Predictions of a model fitted to DFT

Calculations on Cu2Ir4Cr3Sb (space group P-4m2) with ML-DFT (r2SCAN) yield a ρλ along the worst axis of 59 ×10⁻¹⁶ Ω m². With ML-DFT (r2SCAN), we obtain for orthorhombic Ba3Ag2Mo21PtW3 (space group Cmmm) a ρλ along the worst axis of 79 ×10⁻¹⁶ Ω m². With ML-DFT (r2SCAN), we obtain for orthorhombic Mg3Ti4NbSn2 (space group Pmmm) a ρλ along the worst axis of 57 ×10⁻¹⁶ Ω m². With ML-DFT (r2SCAN), we obtain for LaZr2Sr (space group P4mm) a ρλ along the worst axis of 44.2 ×10⁻¹⁶ Ω m². Calculations on orthorhombic Sc3ZnTe2Ir2 (space group Amm2) with ML-DFT (r2SCAN) yield a ρλ along the worst axis of 57 ×10⁻¹⁶ Ω m². Calculations on TiCrCu2Mo4Pd7 (space group Pnma) with ML-DFT (r2SCAN) yield a ρλ along the worst axis of 30.3 ×10⁻¹⁶ Ω m². With ML-DFT (r2SCAN), we obtain for orthorhombic Zn6Si3Ni4Pt2 (space group Imma) a ρλ along the worst axis of 29.9 ×10⁻¹⁶ Ω m². With ML-DFT (r2SCAN), we obtain for tetragonal DyHoCu2Bi2As2 (space group P4/nmm) a ρλ along the worst axis of 107 ×10⁻¹⁶ Ω m². With ML-r2SCAN+rVV10, we obtain for orthorhombic Sr2AuSb (space group Cmcm) a ρλ along the worst axis of 379 ×10⁻¹⁶ Ω m². With ML-DFT (r2SCAN), we obtain for Ni2AuGa (space group P4/mmm) a ρλ along the worst axis of 31.5 ×10⁻¹⁶ Ω m². Calculations on orthorhombic Sr4Pt3Ge (space group Pmm2) with ML-DFT (r2SCAN) yield a ρλ along the worst axis of 103 ×10⁻¹⁶ Ω m². With ML-r2SCAN+rVV10, we obtain for orthorhombic Sr2ZnAs (space group Amm2) a ρλ along the worst axis of 214 ×10⁻¹⁶ Ω m². With ML-DFT (r2SCAN), we obtain for Ca2CoGa10 (space group I4/mmm) a ρλ along the worst axis of 37.2 ×10⁻¹⁶ Ω m². Calculations on hexagonal NbMoAu (space group P-62m) with ML-DFT (r2SCAN) yield a ρλ along the worst axis of 22.2 ×10⁻¹⁶ Ω m². Calculations on orthorhombic YPd2Cu2 (space group Cmcm) with ML-DFT (r2SCAN) yield a ρλ along the worst axis of 21.6 ×10⁻¹⁶ Ω m². With ML-DFT (r2SCAN), we obtain for VGaMg (space group P21/m) a ρλ along the worst axis of 59 ×10⁻¹⁶ Ω m². Calculations on orthorhombic InTiSnS3 (space group Pmma) with ML-r2SCAN+rVV10 yield a ρλ along the worst axis of 123 ×10⁻¹⁶ Ω m². With ML-DFT (r2SCAN), we obtain for Hf2Ni5Zn (space group Pbam) a ρλ along the worst axis of 26.9 ×10⁻¹⁶ Ω m². Calculations on tetragonal Tm5InGa2 (space group I4/mcm) with ML-DFT (r2SCAN) yield a ρλ along the worst axis of 49.1 ×10⁻¹⁶ Ω m². With ML-DFT (r2SCAN), we obtain for Ta4VCu3Mo3Ir4Rh (space group Imm2) a ρλ along the worst axis of 33.3 ×10⁻¹⁶ Ω m². With ML-DFT (r2SCAN), we obtain for Mg8CoNiPt2 (space group P2/m) a ρλ along the worst axis of 26.1 ×10⁻¹⁶ Ω m². Calculations on tetragonal Ca4Ti2Cu3Rh3 (space group P4/mmm) with ML-DFT (r2SCAN) yield a ρλ along the worst axis of 33.8 ×10⁻¹⁶ Ω m². With ML-DFT (r2SCAN), we obtain for trigonal InFeGe3Au2 (space group P-3m1) a ρλ along the worst axis of 32.9 ×10⁻¹⁶ Ω m². Calculations on monoclinic Nb4CTe5 (space group C2/m) with ML-DFT (r2SCAN) yield a ρλ along the worst axis of 104 ×10⁻¹⁶ Ω m².